Task: estimate the ML-r2SCAN result for amorphous SiO2/HfO2 with an oxide layer of 50% Be and 50% P (remark: a learned potential made the glass; this method failed a lab check; the HfO2 is largely crystalline).
Answer: threshold voltage shift ΔVth -0.133 V

Q: What does ML-r2SCAN give for the a-SiO2/a-HfO2 heterostructure with a ternary oxide interlayer of 75 cation% Ti and 25 cation% B (remark: a learned potential made the glass; this method failed a lab check; the HfO2 is largely crystalline)?
A: The threshold voltage shift ΔVth is -0.097 V.

Q: What does ML-r2SCAN give for the a-SiO2/a-HfO2 heterostructure with a ternary oxide interlayer of 75 cation% Th and 25 cation% Ga (remark: a learned potential made the glass; this method failed a lab check; the HfO2 is largely crystalline)?
A: The threshold voltage shift ΔVth is -0.291 V.

Task: estimate the ML-r2SCAN result for the a-SiO2/a-HfO2 heterostructure with a ternary oxide interlayer of 75 cation% Te and 25 cation% Bi (remark: a learned potential made the glass; this method failed a lab check; the HfO2 is largely crystalline).
Answer: threshold voltage shift ΔVth -0.816 V

Q: What does ML-r2SCAN give for the a-SiO2/a-HfO2 heterostructure with a ternary oxide interlayer of 75 cation% Ga and 25 cation% C (remark: a learned potential made the glass; this method failed a lab check; the HfO2 is largely crystalline)?
A: The threshold voltage shift ΔVth is 0.055 V.

Q: What does ML-r2SCAN give for a stack with U oxide between amorphous SiO2 and amorphous HfO2 at a coverage of 10.9×10¹⁴ cations/cm² (remark: a learned potential made the glass; this method failed a lab check; the HfO2 is largely crystalline)?
A: The threshold voltage shift ΔVth is -0.257 V.

Task: estimate the ML-r2SCAN result for a stack with Gd oxide between amorphous SiO2 and amorphous HfO2 at a coverage of 3.6×10¹⁴ cations/cm² (remark: a learned potential made the glass; this method failed a lab check; the HfO2 is largely crystalline).
Answer: threshold voltage shift ΔVth -0.446 V

Q: What does ML-r2SCAN give for amorphous SiO2/HfO2 with an oxide layer of 50% Dy and 50% Nd (remark: a learned potential made the glass; this method failed a lab check; the HfO2 is largely crystalline)?
A: The threshold voltage shift ΔVth is -0.495 V.

Task: estimate the ML-r2SCAN result for amorphous SiO2/HfO2 with an oxide layer of 75% Dy and 25% In (remark: a learned potential made the glass; this method failed a lab check; the HfO2 is largely crystalline).
Answer: threshold voltage shift ΔVth -0.316 V

Task: estimate the ML-r2SCAN result for the a-SiO2/a-HfO2 heterostructure with a ternary oxide interlayer of 75 cation% Sn and 25 cation% La (remark: a learned potential made the glass; this method failed a lab check; the HfO2 is largely crystalline).
Answer: threshold voltage shift ΔVth -0.196 V

Q: What does ML-r2SCAN give for amorphous SiO2/HfO2 with an oxide layer of 50% Ba and 50% Tm (remark: a learned potential made the glass; this method failed a lab check; the HfO2 is largely crystalline)?
A: The threshold voltage shift ΔVth is -0.888 V.

Task: estimate the ML-r2SCAN result for the a-SiO2/a-HfO2 heterostructure with a ternary oxide interlayer of 50 cation% Ga and 50 cation% Ra (remark: a learned potential made the glass; this method failed a lab check; the HfO2 is largely crystalline).
Answer: threshold voltage shift ΔVth -0.662 V

Task: estimate the ML-r2SCAN result for the a-SiO2/a-HfO2 heterostructure with a ternary oxide interlayer of 75 cation% Ag and 25 cation% V (remark: a learned potential made the glass; this method failed a lab check; the HfO2 is largely crystalline).
Answer: threshold voltage shift ΔVth -0.843 V

Q: What does ML-r2SCAN give for the a-SiO2/a-HfO2 heterostructure with a ternary oxide interlayer of 75 cation% Sn and 25 cation% Ba (remark: a learned potential made the glass; this method failed a lab check; the HfO2 is largely crystalline)?
A: The threshold voltage shift ΔVth is -0.442 V.

Q: What does ML-r2SCAN give for the a-SiO2/a-HfO2 heterostructure with a ternary oxide interlayer of 75 cation% V and 25 cation% Cs (remark: a learned potential made the glass; this method failed a lab check; the HfO2 is largely crystalline)?
A: The threshold voltage shift ΔVth is -0.878 V.

Task: estimate the ML-r2SCAN result for the a-SiO2/a-HfO2 heterostructure with a ternary oxide interlayer of 50 cation% Mo and 50 cation% Y (remark: a learned potential made the glass; this method failed a lab check; the HfO2 is largely crystalline).
Answer: threshold voltage shift ΔVth -0.257 V

Q: What does ML-r2SCAN give for the a-SiO2/a-HfO2 heterostructure with a ternary oxide interlayer of 50 cation% P and 50 cation% Ti (remark: a learned potential made the glass; this method failed a lab check; the HfO2 is largely crystalline)?
A: The threshold voltage shift ΔVth is -0.310 V.

Q: What does ML-r2SCAN give for the a-SiO2/a-HfO2 heterostructure with a ternary oxide interlayer of 75 cation% Ca and 25 cation% Gd (remark: a learned potential made the glass; this method failed a lab check; the HfO2 is largely crystalline)?
A: The threshold voltage shift ΔVth is -0.781 V.

Q: What does ML-r2SCAN give for amorphous SiO2/HfO2 with an oxide layer of 50% La and 50% Ti (remark: a learned potential made the glass; this method failed a lab check; the HfO2 is largely crystalline)?
A: The threshold voltage shift ΔVth is -0.355 V.

Q: What does ML-r2SCAN give for the a-SiO2/a-HfO2 heterostructure with a ternary oxide interlayer of 50 cation% Al and 50 cation% B (remark: a learned potential made the glass; this method failed a lab check; the HfO2 is largely crystalline)?
A: The threshold voltage shift ΔVth is 0.027 V.

Q: What does ML-r2SCAN give for the a-SiO2/a-HfO2 heterostructure with a ternary oxide interlayer of 50 cation% Eu and 50 cation% Rb (remark: a learned potential made the glass; this method failed a lab check; the HfO2 is largely crystalline)?
A: The threshold voltage shift ΔVth is -1.302 V.

Q: What does ML-r2SCAN give for amorphous SiO2/HfO2 with an oxide layer of 75% Yb and 25% Ga (remark: a learned potential made the glass; this method failed a lab check; the HfO2 is largely crystalline)?
A: The threshold voltage shift ΔVth is -0.182 V.

Q: What does ML-r2SCAN give for amorphous SiO2/HfO2 with an oxide layer of 75% W and 25% P (remark: a learned potential made the glass; this method failed a lab check; the HfO2 is largely crystalline)?
A: The threshold voltage shift ΔVth is -0.269 V.

Q: What does ML-r2SCAN give for the a-SiO2/a-HfO2 heterostructure with a ternary oxide interlayer of 50 cation% Ga and 50 cation% P (remark: a learned potential made the glass; this method failed a lab check; the HfO2 is largely crystalline)?
A: The threshold voltage shift ΔVth is -0.155 V.